Compound, Theory, Remark, per-atom formation energy [eV/atom]
"non-crystalline Si–B–O (31.4 at.% Si, 2.4 at.% B and 66.3 at.% O)", ML-r²SCAN+rVV10, a learned potential made the glass, -2.9
"non-crystalline Si–Al–Nb–O–N (21.4 at.% Si, 11.1 at.% Al, 8.7 at.% Nb, 14.1 at.% O and 44.7 at.% N)", ML-r²SCAN+rVV10, a learned potential made the glass, -1.6
non-crystalline FeS (atomic ratio Fe:S = 51:49), ML-r²SCAN+rVV10, a learned potential made the glass, -0.5
non-crystalline AsTeSe (atomic ratio As:Te:Se = 37:53:10), ML-r²SCAN+rVV10, a learned potential made the glass, 0.1
melt-quenched amorphous Sb₄₂Si₄₁Te₁₇, ML-r²SCAN+rVV10, a learned potential made the glass, 0.1
"non-crystalline In–Si–Al–O (31.8 at.% In, 3.9 at.% Si, 3.5 at.% Al and 60.8 at.% O)", ML-r²SCAN+rVV10, a learned potential made the glass, -2.0
amorphous Nb84Si16 oxide, ML-r²SCAN+rVV10, a learned potential made the glass, -2.8
non-crystalline GePTeSe (atomic ratio Ge:P:Te:Se = 2:14:42:42), ML-r²SCAN+rVV10, a learned potential made the glass, 0.1
"non-crystalline Ta–Si–O–N (20.8 at.% Ta, 15.7 at.% Si, 24.2 at.% O and 39.4 at.% N)", ML-r²SCAN+rVV10, a learned potential made the glass, -1.8
non-crystalline InGeAsS (atomic ratio In:Ge:As:S = 34:21:18:27), ML-r²SCAN+rVV10, a learned potential made the glass, -0.3
"non-crystalline In–W–Zn–Sn–O (19.1 at.% In, 6.8 at.% W, 5.4 at.% Zn, 4.7 at.% Sn and 64 at.% O)", ML-r²SCAN+rVV10, a learned potential made the glass, -1.9
a-FeTaAsB (atomic ratio Fe:Ta:As:B = 82:7:7:4), ML-r2SCAN, a learned potential made the glass, 0.1